amorphous In15Se85 was studied in ML-r2SCAN+rVV10 (remark: a learned potential made the glass), where its average bond distance equals 2.53 Å.

Within ML-r2SCAN+rVV10, HfO2-SiO2-B2O3 glass (molar ratio 63.6:33.8:2.6) (remark: a learned potential made the glass) is found to have an average bond distance of 1.96 Å.